Estimates for ideal, clean interfaces

With ML-estimated r2SCAN+rVV10, we obtain for I41/a SrZnF4(001) with an I4/mmm WSi2(110) overlayer (remark: this method failed a lab check: work of separation) a work of separation of 1.1 J/m².

Calculations on Fm-3m YH2(111) on P63/mmc AuSn(10-11) with ML-estimated r2SCAN+rVV10 yield a work of separation of 1.63 J/m².

Calculations on P-3m1 ZrSe2(0001) with a Pm-3m HfRu(100) overlayer with ML-estimated r2SCAN+rVV10 (remark: this method failed a lab check: work of separation) yield a work of separation of 2.26 J/m².

With ML-estimated r2SCAN+rVV10, we obtain for Fm-3m Rh(110) on R-3m RbLaO2(10-14) (remark: this method failed a lab check: work of separation) a work of separation of 1.58 J/m².

With ML-estimated r2SCAN+rVV10, we obtain for R-3m PdCoO2(01-15) with a P4/mmm NbIr(101) overlayer a work of separation of 3.59 J/m².

Calculations on the interface between CoAl(110) and Si-terminated X1 oxyorthosilicate-type La2SiO5(010) with ML-estimated r2SCAN+rVV10 (remark: this method failed a lab check: a work of adhesion's change between two substrates) yield a work of separation of 0.9 J/m².

With ML-estimated r2SCAN+rVV10, we obtain for Pm-3m TbHg(111) on Cmmm BiTi8O7(010) a work of separation of 2.05 J/m².

Calculations on Cmc21 K2Se3(100) with a P213 FeSi(110) overlayer with ML-estimated r2SCAN+rVV10 yield a work of separation of 1.72 J/m².

Calculations on P63/mmc Ta2GaC(0001) on R-3m RbDyO2(0001) with ML-estimated r2SCAN+rVV10 (remark: this method failed a lab check: work of separation) yield a work of separation of 0.46 J/m².

With ML-estimated r2SCAN+rVV10, we obtain for Pnma Sr2Sn(100) with a Fm-3m LaMg3(100) overlayer (remark: this method failed a lab check: work of separation) a work of separation of 1.09 J/m².

With ML-estimated r2SCAN+rVV10, we obtain for P63/mmc AlTi4N3(0001) with a Pbam Y4C5(100) overlayer a work of separation of 2.5 J/m².

With ML-estimated r2SCAN+rVV10, we obtain for Pnma Ni2Si(001) on P4/nmm TaMoN(001) a work of separation of 2.32 J/m².

With ML-estimated r2SCAN+rVV10, we obtain for Cmce Ba2PdF6(100) with a Fm-3m HgPo(100) overlayer (remark: this method failed a lab check: work of separation) a work of separation of 0.45 J/m².

With ML-estimated r2SCAN+rVV10, we obtain for I41/a SrZnF4(101) with a Pmmn Cu3Sn(001) overlayer (remark: this method failed a lab check: work of separation) a work of separation of 0.71 J/m².

With ML-estimated r2SCAN+rVV10, we obtain for Fm-3m AgCl(100) with a P4/mbm Hf3Si2(111) overlayer (remark: this method failed a lab check: work of separation) a work of separation of 2.14 J/m².

Calculations on Fm-3m Al(111) on Fm-3m Rh2P(111) with ML-estimated r2SCAN+rVV10 yield a work of separation of 3.05 J/m².

Calculations on the interface between Al(111) and andalusite-type Al2SiO5(101) with ML-estimated r2SCAN+rVV10 (remark: this method failed a lab check: a work of adhesion's change between two substrates) yield a work of separation of 0.89 J/m².

With ML-estimated r2SCAN+rVV10, we obtain for P63/mmc CrSb(10-10) with a P4/mcc TaTe4(100) overlayer a work of separation of 0.63 J/m².

With ML-estimated r2SCAN+rVV10, we obtain for P63/mmc V2AlC(0001) with a Fm-3m Ag(100) overlayer a work of separation of 3.17 J/m².

Calculations on P-3m1 BaMg2P2(0001) on Fm-3m Cs2TeBr6(111) with ML-estimated r2SCAN+rVV10 yield a work of separation of 0.41 J/m².

With ML-estimated r2SCAN+rVV10, we obtain for Im-3m Na(110) with a P21212 Pd7Se4(100) overlayer a work of separation of 1.62 J/m².

With ML-estimated r2SCAN+rVV10, we obtain for I-42d CdGeAs2(110) on R-3m TlBiS2(10-14) a work of separation of 0.65 J/m².

Calculations on P-6m2 MoP(10-11) with a P4/mmm CuAu(101) overlayer with ML-estimated r2SCAN+rVV10 yield a work of separation of 2.84 J/m².

With ML-estimated r2SCAN+rVV10, we obtain for R-3m NaErS2(0001) with a F-43m GaAs(111)B overlayer a work of separation of 0.83 J/m².